Surrogate-model predictions for materials that may not exist (not simulated directly).

formula  symmetry  method  plasmonic quality −ε1/ε2 at 633 nm
tetragonal HoGa₆  P4/nbm, #125  ML-DFT (r2SCAN)  0.06
tetragonal Y₃Pt₂Ge  P4/mmm, #123  ML-DFT (r2SCAN)  0.35
tetragonal RhPtAu₂  P4mm, #99  ML-DFT (r2SCAN)  0.75
tetragonal La₂Ti₃Nb₃Zn₂Ag₇  P4/nmm, #129  ML-DFT (r2SCAN)  0.30